# Machine-learning estimates for real and hypothetical materials (not simulated directly)

We ran ML-r²SCAN+rVV10 on BInMn2S4Se4 (C2/c, No. 15) and found that its estimated smallest direct gap including spin–orbit coupling (SOC) is 0.4 eV.
When AsBi3O7 (R3m, No. 160) is calculated with ML-r2SCAN meta-GGA, the estimated smallest direct gap including spin–orbit coupling (SOC) is 2.3 eV.
When CsRb3In2I6 (C2/m) is calculated with ML-r²SCAN+rVV10, the estimated smallest direct gap including spin–orbit coupling (SOC) is 3.1 eV.
We ran ML-HSE06 hybrid DFT on Ti3Si3Te8Se4 (Cmc21) and found that its estimated smallest direct gap including spin–orbit coupling (SOC) is 0.8 eV.